# Properties predicted by machine learning for possibly hypothetical materials (not simulated directly)

RhP$_4$Te$_8$ (#12) / ML-r2SCAN / resistivity–mean free path product along the worst axis 118 ×10⁻¹⁶ Ω m²
F$_3$Rh$_2$Pd (#123) / ML-r2SCAN / resistivity–mean free path product along the worst axis 136 ×10⁻¹⁶ Ω m²
intermetallic Fe$_2$Co$_7$Ni (#12) / ML-r2SCAN / resistivity–mean free path product along the worst axis 9 ×10⁻¹⁶ Ω m²
barium zinc indium oxide (Ba$_2$ZnInO$_5$) (#36) / ML-r2SCAN / resistivity–mean free path product along the worst axis 143 ×10⁻¹⁶ Ω m²
intermetallic Ti$_3$Nb$_4$Au (#47) / ML-r2SCAN / resistivity–mean free path product along the worst axis 14 ×10⁻¹⁶ Ω m²
intermetallic HfTiPd$_4$ (#12) / ML-r2SCAN / resistivity–mean free path product along the worst axis 17 ×10⁻¹⁶ Ω m²
Al$_4$SiNi$_{16}$Ge (#65) / ML-r2SCAN / resistivity–mean free path product along the worst axis 24 ×10⁻¹⁶ Ω m²
PdZn6Au2 (Amm2) / ML-r2SCAN / resistivity–mean free path product along the worst axis 14 ×10⁻¹⁶ Ω m²
intermetallic LiNi$_4$Cu$_7$ (#99) / ML-r2SCAN / resistivity–mean free path product along the worst axis 13 ×10⁻¹⁶ Ω m²
Sc$_2$ClTi (#131) / ML-r2SCAN / resistivity–mean free path product along the worst axis 53 ×10⁻¹⁶ Ω m²
Cu6Ag6BiSb3S16 (Pmn21) / ML-r2SCAN / resistivity–mean free path product along the worst axis 425 ×10⁻¹⁶ Ω m²
Sc$_4$Zn$_6$Ga$_3$Sn$_2$Rh (#115) / ML-r2SCAN / resistivity–mean free path product along the worst axis 31 ×10⁻¹⁶ Ω m²